Q: What does ML-r²SCAN give for Al1 Hf1 O6 Sb1(101) [P4_2nm, tetragonal] (from the bulk band edges)?
A: The ionization potential is 7.27 eV.

Q: What does ML-r2SCAN+D4 give for Rb3AcV2O8 [P-3m1] (remark: without LO-TO splitting)?
A: The ω_max(Γ) is 938 cm⁻¹.

Task: estimate the ML-r2SCAN+rVV10 result for a-(HfO2)0.694(Al2O3)0.147(ZrO2)0.129(Ta2O5)0.029 (remark: a learned potential made the glass).
Answer: energy of formation ΔEf -3.58 eV per atom

Task: estimate the ML-r²SCAN result for a neutral N vacancy in Ca4N2HBr [R-3m] (N-rich).
Answer: E_f 3.64 eV

Task: estimate the ML-r²SCAN result for a-Nb86N14 (remark: a learned potential made the glass; the modulus is about 15% above a fully relaxed glass's).
Answer: modulus of elasticity 139 GPa

Q: What does an ML model of a learned potential give for a-(SiO2)0.82(TiO2)0.18?
A: The density ρ is 2.32 g/cm3.

Task: estimate the ML-r²SCAN result for Fe62Ni21B17 amorphous alloy (remark: a learned potential made the glass).
Answer: energy of formation ΔEf 0.02 eV per atom

Q: What does ML-r2SCAN with hybrid band edges give for a-Ta0.7Tm0.3O2.2 in contact with single-layer MoSe2 (remark: a learned potential made the glass; this method failed a lab check; 4f levels left out)?
A: The conduction band lineup (Ta0.7Tm0.3O2.2 measured from MoSe2) is 1.18 eV.

Task: estimate the ML-r2SCAN+rVV10 result for the hexagonal MoSe2 (0001)/cubic TmAu (110) interface, coincidence cell 3 (remark: this method failed a lab check).
Answer: separation work 1.04 J m-2

Q: What does ML-HSE06+SOC give for AlGaP (Al fraction 0.25)/In0.25Al0.75P0.8125Sb0.1875, coherently strained to (001)-oriented GaP (remark: this method failed a lab check)?
A: The conduction band lineup (In0.25Al0.75P0.8125Sb0.1875 measured from Al0.25Ga0.75P) is -0.48 eV.

Task: estimate the ML-r2SCAN+rVV10 with HSE06 band edges result for the orthorhombic GeS (001)/NaCl-type TmN (100) heterointerface (remark: 4f levels left out).
Answer: valence band lineup (GeS measured from TmN) 0.18 eV

Task: estimate the ML-r²SCAN result for Ca9Sc2Cd2In6Sn11 [Cmcm].
Answer: intraband plasma frequency 2.34 eV